Formula; Symmetry; Functional; Remark; ω_max(Γ) [cm^-1]
C6H4Cl2TlP2; P2_1/c; ML-r2SCAN+rVV10; without LO-TO splitting; 2877
Hf5Si3; P6_3/mcm; ML-r2SCAN; without LO-TO splitting; 371
AgSc3S5; C2/m; ML-r2SCAN; without LO-TO splitting; 371
LaSc2N3; Immm; ML-r2SCAN; without LO-TO splitting; 619